Output of a DFT surrogate for materials that may not exist

compound	symmetry	functional	Drude plasma energy (maximum over directions) [eV]
LaV₃Si	I4mm, tetragonal	ML-r²SCAN	2.4
ReGe₂	C2/m, monoclinic	ML-r²SCAN	2.7
Ir2Ni2SnSb	I-42d	ML-r²SCAN	4.0
Ti₅Mg₂Sn	I4/mmm, tetragonal	ML-r²SCAN	2.5
V₅Fe₂Ge₅Rh₃	Pnma, orthorhombic	ML-r²SCAN	1.8
Y₂Sc₂Nb₄IrRh	I4/mmm, tetragonal	ML-r²SCAN	3.6
Ca₂Co₂Au₂Ta	C2/m, monoclinic	ML-r²SCAN	3.2
Ca₂Ir₄GeSi₃	P-4m2, tetragonal	ML-r²SCAN	4.7